Output of a DFT surrogate for real and hypothetical materials

| Formula | Method | Remark | Result |
|---|---|---|---|
| amorphous gallium-antimony-tellurium-selenium (9 at.% Ga, 16 at.% Sb, 22 at.% Te and 53 at.% Se) | ML-HSE06 | a learned potential made the glass | predicted gap without tail states 1.44 eV |
| amorphous arsenic-tellurium (36 at.% As and 64 at.% Te) | ML-r2SCAN+D3 | a learned potential made the glass | predicted gap without tail states 0.95 eV |
| a-Si16.8La12.1Al7.7O63.4 | ML-HSE06 | a learned potential made the glass | predicted gap with tail states 5.69 eV |
| amorphous Sb45La38Sc17 oxynitride with 20% N | ML-r²SCAN | a learned potential made the glass | predicted gap with tail states 2.61 eV |
| amorphous Al56Mg33Sb6Ti5 oxide | ML-HSE06 | a learned potential made the glass | predicted gap with tail states 4.63 eV |
| amorphous gallium-germanium-sulfur (24 at.% Ga, 26 at.% Ge and 50 at.% S) | ML-HSE06 | a learned potential made the glass | predicted gap without tail states 2.29 eV |
| amorphous As43Si8Sb9Te27Se13 | ML-HSE06 | a learned potential made the glass | predicted gap without tail states 1.60 eV |
| a-Si34.8Al2.2O42.8N20.1 | ML-HSE06 | a learned potential made the glass | predicted gap with tail states 4.77 eV |
| amorphous La40Mg35Si25 oxide | ML-HSE06 | a learned potential made the glass | predicted gap with tail states 5.28 eV |
| amorphous manganese-germanium-silicon-tellurium (4 at.% Mn, 27 at.% Ge, 16 at.% Si and 53 at.% Te) | ML-r2SCAN+D3 | a learned potential made the glass | predicted gap without tail states 1.12 eV |
| amorphous silicon-arsenic-selenium-sulfur (16 at.% Si, 24 at.% As, 48 at.% Se and 12 at.% S) | ML-HSE06 | a learned potential made the glass | predicted gap without tail states 2.60 eV |
| amorphous Se40La30Sr22Ti8 oxide | ML-r²SCAN | a learned potential made the glass | predicted gap with tail states 3.33 eV |